Estimated by a model fitted to DFT

Formula, Space group, System, Functional, Remark, Result
zinc-blende Si0.5Ge0.5, F-43m, "Au-N pair (Au_{Ge}–N_{i}), long-range-ordered alloy", ML-predicted hybrid DFT (HSE06), shallow levels aren't counted, acceptor level (0/−) below E_c 0.63 eV
gallium(III) antimonide, -, "V_{Ga}-mediated Zr_{Ga} diffusion, 2- charge state", ML-DFT (r2SCAN), -, migration barrier 1.91 eV